Estimates, from a fitted model

Columns: ML-estimated band gap energy [eV]; ML-estimated static relative permittivity; ML-estimated Young's modulus E [GPa]; ML-estimated bulk modulus B [GPa]; ML-estimated formation enthalpy [eV/atom]
orthorhombic Tl₀.₉₉K₀.₀₁I (Cmcm): 2.81 20.3 20.9 17 -0.65
La₂NiRu₀.₂Os₀.₈O₆: 0.53 19.7 136 160 -2.54
Hf₀.₅Sn₀.₅S₂: 1.85 17.7 57 35 -1.15
Cs₂LiScPbI₈: 2.42 9.7 16.9 12 -1.35
NaTeCl₃: 2.46 8.5 16.2 15 -1.17
barium gadolinium tantalate (Ba₂GdTaO₆): 4.61 38.5 183 150 -3.45
Cu0.9Te2InAg0.1: 0.96 12.3 50 41 -0.32
EuGdAgSe₃: 1.73 15.8 64 50 -1.69
monoclinic GaSb₂O₄Cl (C2/m): 3.21 17.1 64 43 -1.64
Zn₂PdO₄: 1.86 11.7 145 170 -1.25
La₂S₂Te: 2.42 17.0 68 56 -2.31
CuS₁₀SiV₂: 1.23 7.9 38.3 27 -0.64
GaP₀.₉₇₆Bi₀.₀₂₄: 2.13 11.6 131 90 -0.49
KAg2BiS3: 1.55 26.5 33.6 30 -0.51
neodymium monosilicate (Nd₂SiO₅): 5.95 13.2 144 110 -3.66
Cu2ZnSn0.41Ge0.59S4: 1.83 10.0 85 78 -0.58
CeCuPt₂S₆: 0.83 15.6 79 79 -0.88
Na₃CrBr₆: 2.05 6.1 19.7 18 -1.51
Na₃NdMn₄O₁₂: 1.32 20.6 199 150 -2.21
TbAg₃Te₂.₈₂O₀.₁₈: 0.75 17.1 42.8 47 -0.70
hexagonal Mo₀.₀₅Cr₀.₉₅Si₂ (P6₂22): 0.42 52 362 180 -0.29
Ca₂LaInS₅: 2.73 17.7 74 59 -1.95
Li₀.₉Zn₀.₀₈Ge₁.₉₂Ga₀.₁N₃: 3.72 9.3 212 140 -0.50
tellurium dibromide (TeBr₂): 1.91 10.4 19.0 13 -0.32